* La2IrAu8 (P4/mmm), neutral Au vacancy, Au-rich: ML-DFT (r2SCAN) defect formation enthalpy ΔHf 0.47 eV